Machine-learning estimates for possibly hypothetical materials (not first-principles results)

Within ML-DFT-HSE06, ZnCd$_3$Sn$_4$O$_{12}$ (R$\bar{3}$) is found to have a predicted energy gap of 2.8 eV. Within ML-DFT-r2SCAN, a neutral vacant bismuth site (Va$_\text{Bi}$) in BiMgSiS$_4$ (P4/nnc) (Bi-rich regime) is found to have a defect formation energy of 2.4 eV. fcc Ag(100) on rhombohedral NaYS$_2$(10$\bar{1}$4), fit 2 was studied in ML-r2SCAN+rVV10 with HSE06 band edges (remark: this method failed a lab check), where its electron Schottky barrier equals 0.7 eV. Within ML-DFT-r2SCAN, PbZn$_{26}$S$_{27}$ (F$\bar{4}$3m) is found to have an ε$_∞$ of 5.7.